{"formula": "amorphous 57In2O3–18.4Ga2O3–24.6SiO2 (mol%)", "xc": "ML-r2SCAN+rVV10", "remark": "a learned potential made the glass", "Young's modulus of elasticity [GPa]": 102}
{"formula": "amorphous Mo53O47 oxynitride with 25% N", "xc": "ML-r2SCAN+rVV10", "remark": "a learned potential made the glass", "Young's modulus of elasticity [GPa]": 56}
{"formula": "amorphous Cu74Si13Ta13 oxide", "xc": "ML-r2SCAN+rVV10", "remark": "a learned potential made the glass", "Young's modulus of elasticity [GPa]": 77}
{"formula": "a-Ge42As18Se20Te20", "xc": "ML-r2SCAN+rVV10", "remark": "a learned potential made the glass", "Young's modulus of elasticity [GPa]": 31.0}
{"formula": "a-Ca70H30 (mass density 1.748 g cm⁻³)", "xc": "ML-r2SCAN+rVV10", "remark": "a learned potential made the glass", "Young's modulus of elasticity [GPa]": 23.3}
{"formula": "amorphous Hf69Ti21Mg10 oxide", "xc": "ML-r2SCAN+rVV10", "remark": "a learned potential made the glass", "Young's modulus of elasticity [GPa]": 144}
{"formula": "amorphous Ge24Sb35Sn25Te16", "xc": "ML-r2SCAN+rVV10", "remark": "a learned potential made the glass", "Young's modulus of elasticity [GPa]": 38.0}
{"formula": "a-Ti53W11Te36", "xc": "ML-r2SCAN+rVV10", "remark": "a learned potential made the glass", "Young's modulus of elasticity [GPa]": 66}